Estimates, from a fitted model

# ML-estimated band gap [electronvolts]; ML-estimated Young modulus [GPa]
Mg0.97Cu0.03SiO3: 4.9, 237
Ca0.6Sr0.4SnN2: 2.1, 222
Ca6ZnGa4SiP10: 1.6, 93
YMo6P4S22: 1.9, 51
MoAsTe: 0.43, 141
BaTiP2O8: 3.4, 111
Hg3HoO4Cl [No. 186]: 2.5, 58
Hg0.2Cd0.8BiSe2I: 1.4, 35.9
AgAl0.89Ga0.11Se2: 2.5, 48.3
In0.97Ga0.03As: 0.43, 71
InSbPb2S5: 1.5, 45.9
Cs3KTiSe4: 2.5, 16.9
KNdSnSe4 [P21]: 2.0, 31.2
Cs2TiI2F4: 1.8, 20.1
Sr1.68Ca1.32BiN: 0.9, 97
Zn0.7S0.35Ga0.65P0.3: 1.8, 99